Estimates, from a fitted model

For each compound: ML-estimated band gap [eV]; ML-estimated highest phonon frequency [cm-1]; ML-estimated modulus of rigidity [GPa]; ML-estimated incompressibility [GPa]
Cd2SiS4 3.1, 534, 19.5, 47.4
Ni0.2Sb2Ir0.8 0.37, 238, 64, 131
FeGe4P4 0.9, 403, 69, 92
Ba3SnTa2O9 3.4, 821, 60, 117
CsLaO2 4.5, 398, 34.0, 67
Ca2AlSbO6 (No. 14) 4.7, 816, 108, 177
Nd1.94V0.06Sn2O7 4.0, 716, 87, 193
VPd3O4 0.9, 712, 45.5, 167
Sr6In2Bi8Te6S15 0.9, 275, 21.8, 39.9
Rb3Mn2SbO6 2.5, 628, 33.9, 73
K2ZrAg2Se4 (No. 132) 2.2, 273, 11.5, 24.0
Sr2GaTaSe6 (I4/m) 1.4, 275, 19.4, 46.5
Cs0.04RbAg0.96O 2.1, 548, 10.7, 27.6
Zn2P0.8As0.2Br (No. 33) 2.5, 350, 22.4, 45.6
Na2Zn3Te4 2.2, 210, 12.6, 28.2
CsPb2(NaO3)5 2.8, 847, 18.2, 36.2
LiO4SrV (Imma) 3.5, 900, 36.6, 68
EuLa2Se4 1.4, 193, 29.5, 64
GeS0.87Se0.13 1.5, 317, 22.4, 37.0
Sr2LiAlGe4N8 3.6, 917, 75, 131
Y2Zr2O7 4.8, 781, 92, 167
Bi0.46Sb1.54Se2.72S0.28 (Pnma) 1.0, 251, 15.3, 33.3
LiNb3Sb2.96Bi1.04O12 2.8, 862, 42.6, 81
ScPO2.72Se1.28 2.9, 1050, 25.3, 51
Ni3Ca0.16P1.84O8 4.7, 1117, 66, 127
Ca4RhTaO8 2.4, 758, 69, 132
RbHgF3S3Ge3 2.6, 493, 12.1, 20.6
ordered Ba0.75Ca0.25Te 3.1, 149, 19.3, 34.2
KCl0.06F0.94 9.9, 216, 15.7, 30.6
PrAgCdSb2 0.29, 167, 25.6, 53
KCuGeSe3 1.5, 302, 13.0, 25.5
ScPS4 2.5, 608, 16.1, 27.6